S12H22CaO6 (space group P21212) was studied in ML-r²SCAN+rVV10 shifted to the HSE06 gap, where its photon energy hν at the 1 per micron onset of direct absorption equals 4.2 eV. Within ML-r²SCAN+rVV10 shifted to the HSE06 gap, Fr2PdAs2 (space group #63) is found to have a photon energy hν at the 1 per micron onset of direct absorption of 1.9 eV. Y2RhSbO7 (space group #7) was studied in ML-r²SCAN+U shifted to the HSE06 gap, where its photon energy hν at the 1 per micron onset of direct absorption equals 3.3 eV. C6H8N4O6Se2 (space group #15) was studied in ML-r²SCAN+rVV10 shifted to the HSE06 gap, where its photon energy hν at the 1 per micron onset of direct absorption equals 4.4 eV. HTaOF2 (space group #61) was studied in ML-r²SCAN+rVV10 shifted to the HSE06 gap, where its photon energy hν at the 1 per micron onset of direct absorption equals 5.5 eV. K4PmCe3S8 (space group #65) was studied in ML-r²SCAN+rVV10 shifted to the HSE06 gap, where its photon energy hν at the 1 per micron onset of direct absorption equals 2.9 eV. Cs4Np3Mn4O17 (space group #12) was studied in ML-r²SCAN shifted to the HSE06 gap, where its photon energy hν at the 1 per micron onset of direct absorption equals 2.2 eV. C4F16Cl4CuN2O2 (space group #15) was studied in ML-r²SCAN+rVV10 shifted to the HSE06 gap, where its photon energy hν at the 1 per micron onset of direct absorption equals 3.5 eV. Cs6AuI2Br3 (space group #12) was studied in ML-r²SCAN shifted to the HSE06 gap with spin–orbit coupling, where its photon energy hν at the 1 per micron onset of direct absorption equals 3.9 eV. Within ML-r²SCAN shifted to the HSE06 gap, KRbGa2Si6O16 (space group #2) is found to have a photon energy hν at the 1 per micron onset of direct absorption of 7.0 eV. Within ML-r²SCAN+rVV10 shifted to the HSE06 gap, C7H4O2BrF (space group #2) is found to have a photon energy hν at the 1 per micron onset of direct absorption of 4.1 eV. Within ML-r²SCAN shifted to the HSE06 gap, Sr2YVO6 (space group #87) is found to have a photon energy hν at the 1 per micron onset of direct absorption of 3.4 eV. Within ML-r²SCAN shifted to the HSE06 gap, NaLaPtH6 (space group #216) is found to have a photon energy hν at the 1 per micron onset of direct absorption of 3.2 eV. Within ML-r²SCAN shifted to the HSE06 gap, RbCsAgH3 (space group #11) is found to have a photon energy hν at the 1 per micron onset of direct absorption of 3.4 eV. Within ML-r²SCAN shifted to the HSE06 gap, AgVF6 (space group #148) is found to have a photon energy hν at the 1 per micron onset of direct absorption of 2.4 eV. Within ML-r²SCAN+rVV10 shifted to the HSE06 gap, CaPb3S4 (space group #65) is found to have a photon energy hν at the 1 per micron onset of direct absorption of 1.3 eV. ScTl2TcCl8 (space group #10) was studied in ML-r²SCAN+rVV10 shifted to the HSE06 gap, where its photon energy hν at the 1 per micron onset of direct absorption equals 1.5 eV. Within ML-r²SCAN+rVV10 shifted to the HSE06 gap, Li2TiI2Cl4 (space group #139) is found to have a photon energy hν at the 1 per micron onset of direct absorption of 2.3 eV. RbLi2ScCl6 (space group #148) was studied in ML-r²SCAN+rVV10 shifted to the HSE06 gap, where its photon energy hν at the 1 per micron onset of direct absorption equals 5.8 eV. InScSn2S5 (space group #36) was studied in ML-r²SCAN+rVV10 shifted to the HSE06 gap, where its photon energy hν at the 1 per micron onset of direct absorption equals 2.0 eV. Sr15AgCu8O24 (space group #5) was studied in ML-r²SCAN+U shifted to the HSE06 gap, where its photon energy hν at the 1 per micron onset of direct absorption equals 2.2 eV. Within ML-r²SCAN+U shifted to the HSE06 gap, Pb2W(PO4)(P2O7) (space group #14) is found to have a photon energy hν at the 1 per micron onset of direct absorption of 3.3 eV. Sr2PbSe3 (space group Immm) was studied in ML-r²SCAN shifted to the HSE06 gap with spin–orbit coupling, where its photon energy hν at the 1 per micron onset of direct absorption equals 2.0 eV. SrAu2(SO4)4 (space group C2/m) was studied in ML-r²SCAN shifted to the HSE06 gap, where its photon energy hν at the 1 per micron onset of direct absorption equals 3.7 eV. HgInAlSe4 (space group P-1) was studied in ML-r²SCAN+rVV10 shifted to the HSE06 gap, where its photon energy hν at the 1 per micron onset of direct absorption equals 2.0 eV. Within ML-r²SCAN+U shifted to the HSE06 gap, K3HgNi2F9 (space group #2) is found to have a photon energy hν at the 1 per micron onset of direct absorption of 4.9 eV. Sn2TeO5 (space group C2/c) was studied in ML-r²SCAN shifted to the HSE06 gap, where its photon energy hν at the 1 per micron onset of direct absorption equals 2.8 eV. C2H9GeNO (space group Pnma) was studied in ML-r²SCAN shifted to the HSE06 gap, where its photon energy hν at the 1 per micron onset of direct absorption equals 5.3 eV. Ca3V2Si3O12 (space group #2) was studied in ML-r²SCAN+U shifted to the HSE06 gap, where its photon energy hν at the 1 per micron onset of direct absorption equals 3.2 eV. Within ML-r²SCAN shifted to the HSE06 gap, Ca4B6O13 (space group #45) is found to have a photon energy hν at the 1 per micron onset of direct absorption of 7.3 eV. Within ML-r²SCAN shifted to the HSE06 gap, La3Ga5O12 (space group Ia-3d) is found to have a photon energy hν at the 1 per micron onset of direct absorption of 5.0 eV. Cs4K8I9Br3 (space group #4) was studied in ML-r²SCAN+rVV10 shifted to the HSE06 gap, where its photon energy hν at the 1 per micron onset of direct absorption equals 5.0 eV.